Estimated by a model fitted to DFT

[ML-predicted HSE06] fluorite CaF2, complex of N on the F site and a Te atom occupying a F site: binding energy (positive if they attract) (N_F(+1) + Te_F(+3) → N_F–Te_F(+4)) = 2.17 eV
[surrogate r2SCAN] tetragonal ZrO2, interstitial Fe atoms, q = +2: migration enthalpy = 2.18 eV
[surrogate HSE06] β-Si3N4 (P63/m), interstitial H next to interstitial vanadium (V, which isn't a vacancy): complex binding energy (positive means attraction) for (H(i)-vanadium(i))^{•} from H(i)^{•} + vanadium(i)^{×} = 1.94 eV
[ML-estimated HSE06] zincite (ZnO), Si occupying one Zn site with substitutional Zr on the Zn site as its nearest neighbour (remark: shallow levels aren't counted): +4/+2 thermodynamic level (from VBM) = 2.14 eV
[estimated HSE06] wurtzite AlN, Zn_Al-Mn_i pair (remark: shallow levels aren't counted): ε(+1/0) measured down from the conduction band edge = 2.91 eV
[estimated HSE06] zinc-blende SiGe (F-43m), Ge vacancy in the first coordination shell of one Ni atom in an interstitial position, an ordered alloy: fixed-charge binding energy (q = -2) = 1.85 eV
[surrogate HSE06] α-quartz SiO2, 1NN complex of one N atom in an interstitial position with Ga on the Si sublattice: pair binding energy (Ga_Si(-1) + N_i(0) → Ga_Si–N_i(-1)) = 0.18 eV
[ML-predicted HSE06] bixbyite Sc2O3, Sc vacancy paired with an extra, interstitial C atom (remark: shallow levels aren't counted): thermodynamic charge transition level (+1/-1) from the valence band = 3.13 eV
[ML-estimated HSE06] tetragonal SrTiO3 (I4/mcm), complex of Be at a Sr site and Zn substituting for Sr (remark: shallow levels aren't counted): transition level above valence band (+3/+2) = 0.37 eV
[ML-HSE06] 4H-SiC, Bi-on-Si substitution adjacent to the H_i defect (remark: shallow levels aren't counted): transition level above valence band (+2/0) = 1.12 eV
[ML-predicted HSE06] Al2O3 (C2/m), vacancy-mediated Lu_Al (V_Al partner), q = -3, θ-phase: rate-limiting migration barrier = 2.74 eV
[ML-predicted HSE06] wurtzite GaN, nearest-neighbor pair of a titanium atom occupying a gallium site and fluorine at a nitrogen site: binding energy (positive if they attract) (between neutral defects) = 0.62 eV